Predictions of a model fitted to DFT for real and hypothetical materials (not first-principles results)

## (10-10) hexagonal Al1 Si1 surface in P63/mmc
ML-r2SCAN meta-GGA results
surface energy: 0.84 J/m²

## Ce3AgO in Cmcm, (001) surface
ML-r2SCAN+rVV10 results
surface energy: 1.15 J/m²